ML estimates for materials that may not exist

With ML-DFT-r2SCAN, we obtain for glassy Si$_{0.82}$B$_{0.15}$Li$_{0.03}$O$_{1.88}$ (remark: a learned potential made the glass) a static dielectric constant ε$_{0}$ of 3.83.

Calculations on the amorphous SiO$_{2}$/HfO$_{2}$ interface modified by an oxide layer of 50 at.% Ce and 50 at.% V on a cation basis with ML-DFT-r2SCAN (remark: a learned potential made the glass; this method failed a lab check; the HfO2 is largely crystalline) yield a ΔV$_{T}$ of -0.439 V.

Calculations on glassy As$_{0.05}$Te$_{0.38}$Se$_{0.57}$ with ML-r²SCAN with HSE06's shift (remark: a learned potential made the glass; this method failed a lab check) yield an estimated Tauc optical gap of 0.81 eV.

Calculations on a neutral N vacancy in Th3PN3 (R-3) (N-rich) with ML-DFT-r2SCAN yield a defect formation enthalpy ΔH$_{f}$ of 3.36 eV.